Estimates from a network trained on simulations for materials that may not exist (not first-principles results):

ML-r2SCAN with HSE06 band edges gives the $\mathrm{S_{N}}$ defect in SrC$_2$O$_2$N$_2$ in R3c (remark: further charges may be stable) a (0/+1) donor level above the valence band of 3.77 eV.